Estimates, from a fitted model

For each compound: ML-estimated Young's modulus [GPa]; ML-estimated thermal conductivity [W m⁻¹ K⁻¹]; ML-estimated Debye temperature θ_D [kelvin]
CoPtFe, 190, 57, 316
NbB4W2, 543, 51, 620
Zr2Sn, 160, 15, 331
In0.15Al0.85N, 270, 15, 769
Zr2Al0.2Pb0.8C, 190, 20, 372
CeAlSi0.53Ga0.47, 130, 4.2, 333
Ti2Ba5O9, 90, 1.5, 313
Zr0.6Ti1.4O4, 220, 3.4, 617
Ti2Fe3C4N (Fm-3m), 340, 13, 691
Ni0.22Co0.78, 220, 120, 455
Li2PbO2, 67, 2.4, 286
Nb0.5Ta0.5C0.969, 490, 51, 663
Ca0.9Sr0.1O, 180, 9, 601
Yb0.2Zr1.8Ni, 90, 4.3, 233
Nb3B2CCl4 (Fm-3m, #225), 90, 12, 325
Re0.7Fe0.3, 390, 20, 387
Ti0.2V0.8C, 470, 29, 939
Gd0.7Sm0.3Mn2Ge2, 140, 3.7, 343
VTiTaNbWC5, 490, 17, 663
Fe2Co0.5Mo0.5B4, 370, 21, 750
Ga0.04Cu2Ge0.96Se3, 56, 1.6, 242
Te2PbSe2O11, 59, 1.6, 258
VNbTiZrHfN5, 380, 11, 592
Sn2Al3GdO8, 100, 2.3, 383
V2.77Co0.23, 130, 26, 412
LuLiS2, 90, 3.5, 305
Al3YRbCs9F22, 36, 0.74, 228
Ti0.65Ta0.11Nb0.012V0.228C, 470, 20, 808
CrO0.0485N0.9215, 420, 14, 749
Al4SrSe7 (Pc, #7), 50, 0.8, 243
Ta1.9Ti6.1O0.02, 78, 12, 214
Sc0.08Zr0.92C0.94, 380, 26, 699